Estimates for ideal, clean interfaces

C2/m CuAl(10-1) deposited on I4/mcm Hf2Si(101) / ML-estimated r2SCAN+rVV10 / work of separation per unit area: 3.4 J/m^2
P63mc GaN(10-10) on F-43m BeS(110) / ML-estimated r2SCAN+rVV10 / work of separation per unit area: 0.93 J/m^2
Pm-3m VIr3(111) deposited on Pm-3m ScRh3(110) / ML-estimated r2SCAN+rVV10 / work of separation per unit area: 4.52 J/m^2
Cmc2_1 Sr2Nb2O7(010) deposited on Pnma GdScO3(100) / ML-estimated r2SCAN+rVV10 / work of separation per unit area: 1.31 J/m^2
P6/mmm YCo5(0001) deposited on Fm-3m TiN(100) / ML-estimated r2SCAN+rVV10 / work of separation per unit area: 2.74 J/m^2
Pm-3m PdCu3(111) deposited on P-3m1 La2O3(0001) / ML-estimated r2SCAN+rVV10 (remark: this method failed a lab check: work of separation) / work of separation per unit area: 0.96 J/m^2
F-43m NiMnSb(110) deposited on R-3m Ba2NF(10-14) / ML-estimated r2SCAN+rVV10 (remark: this method failed a lab check: work of separation) / work of separation per unit area: 1.32 J/m^2
R-3m SrZrN2(10-14) deposited on Pa-3 SrN2O6(100) / ML-estimated r2SCAN+rVV10 / work of separation per unit area: 0.6 J/m^2